Surrogate-model predictions for materials that may not exist (not first-principles results)

1. Rh3GaFeCu3O9 (space group P3m1, no. 156): ML-r2SCAN+U+rVV10 and HSE06 electronic dielectric constant 6.70
2. Pa2Ac2Sr4Se3O9 (space group C2/m, no. 12): ML-hybrid DFT (HSE06) electronic dielectric constant 4.35
3. AgLaO2 (space group R-3m, no. 166): ML-DFT (r2SCAN) electronic dielectric constant 4.39
4. Cd4Te2SeS (space group I-42m, no. 121): ML-r2SCAN and r2SCAN+rVV10 electronic dielectric constant 6.92
5. NbSnSrRbO6 (space group F-43m, no. 216): ML-DFT (r2SCAN) electronic dielectric permittivity εel (r2SCAN meta-GGA) 4.36
6. BiAlWO6 (space group P31c): ML-DFT (r2SCAN) electronic dielectric permittivity εel (r2SCAN meta-GGA) 5.08
7. SrGa2Sb2O7 (space group R32): ML-DFT (r2SCAN) electronic dielectric constant 3.42
8. Cs3As5O9 (space group P31m, no. 157): ML-hybrid DFT (HSE06) electronic dielectric constant 2.86